Estimated by a model fitted to DFT

According to estimated r²SCAN+rVV10, hexagonal BaNiO3(10-10)/foordite SnNb2O6(100) has an interfacial work of separation of 1.4 J/m^2.

At the estimated r²SCAN+rVV10 level, Nb$_6$C$_5$(110) on top of Co$_2$B(110) shows an interfacial work of separation of 4.3 J/m^2.

According to estimated r²SCAN+rVV10, Mo(111) on top of MoP$_2$(021) has an interfacial work of separation of 3.6 J/m^2.

At the estimated r²SCAN+rVV10 level, Pm-3m ScPd3(111) on Fm-3m Pt(100) shows an interfacial work of separation of 4.1 J/m^2.

At the estimated r²SCAN+rVV10 level, NbB$_2$(10$\bar{1}$1) on top of Mg$_3$Sb$_2$(0001) (remark: this method failed a lab check: work of separation) shows an interfacial work of separation of 1.4 J/m^2.

According to estimated r²SCAN+rVV10, MoSe$_2$(0001) on top of CdF$_2$(111) has an interfacial work of separation of 0.3 J/m^2.

According to estimated r²SCAN+rVV10, Im-3m Nb(100) on Im-3m V(100) has an interfacial work of separation of 4.3 J/m^2.

According to estimated r²SCAN+rVV10, Nb$_3$Sn(100) on top of RbCl(100) (remark: this method failed a lab check: work of separation) has an interfacial work of separation of 0.5 J/m^2.